At the ML-r2SCAN level, non-crystalline lanthanum aluminum oxide (La0.54Al0.46O1.5) (remark: a learned potential made the glass) shows an estimated band gap including tail states of 4.02 eV.